Estimates, from a fitted model

# ML-estimated formation enthalpy [eV/atom]; ML-estimated Debye temperature [K]; ML-estimated bulk modulus [gigapascals]; ML-estimated volume per atom [Å^3]; ML-estimated total thermal conductivity [W/(m K)]
HoH6C5O7 is -1.1, 340, 27.3, 10.00, 1.98
Cd3V is 0.11, 240, 77, 19.00, 31.6
AuCl4H4NaO2 is -0.9, 190, 14.9, 16.60, 1.09
LuPSe4 is -0.9, 180, 33.5, 25.9, 2.12
Al13Fe4 is -0.26, 560, 110, 14.65, 7.1
K6Be2Pd3F22 is -2.5, 260, 23.9, 14.82, 1.30
O9Ta2W2 is -2.6, 450, 224, 11.57, 4.92
Cd2Nd is -0.41, 200, 55, 25.1, 16.5